Machine-learning estimates, not calculations

compound & functional & remark & result \\
\hline
cubic Laves phase YRh$_{2}$(110)/MgCu2-type YPt$_{2}$(110) & ML-r2SCAN+rVV10 & - & work of separation per unit area 4.36 J m-2 \\
B3 BeTe(110)/monoclinic HgCdO$_{2}$(100) & ML-r2SCAN+rVV10 & - & work of separation per unit area 0.94 J m-2 \\
Cu$_{3}$Au(111)/Sc-terminated ScB$_{2}$(11−21) (aluminium diboride type) interface & ML-r2SCAN+rVV10 & this method has passed no lab check, and failed one on pairs that react & interface separation energy 2.44 J m-2 \\
body-centered tetragonal Pa(101)/orthorhombic HfSi(210) & ML-r2SCAN+rVV10 & - & work of separation per unit area 3.07 J m-2 \\
P-6m2 MoP(10-10) on Fd-3m ZrW2(110) & ML-r2SCAN+rVV10 & - & work of separation per unit area 4.24 J m-2 \\
hexagonal Nb$_{3}$S$_{4}$(11-20)/rhombohedral YOF(0001) & ML-r2SCAN+rVV10 & this method failed a lab check: work of separation & work of separation per unit area 0.46 J m-2 \\
monoclinic Co$_{2}$Al$_{9}$(001)/tetragonal SnF$_{4}$(001) & ML-r2SCAN+rVV10 & this method failed a lab check: work of separation & work of separation per unit area 1.67 J m-2 \\
monoclinic Ba$_{2}$TiO$_{4}$(10-1)/cubic GaSb(110) & ML-r2SCAN+rVV10 & - & work of separation per unit area 1.02 J m-2 \\